Estimates for ideal, clean interfaces

formula & theory & separation work [J/m2] \\
\hline
P21212 Pd7Se4(010) on P4/mmm MnAl(001) & ML-estimated r2SCAN+rVV10 & 3.22 \\